Machine-learning estimates, not calculations

When the Al_Si-Zn_Si complex in beta-Si3N4 (space group P63/m) is calculated with ML-estimated HSE06, the binding energy evaluated at the valence band's top is 0.4 eV.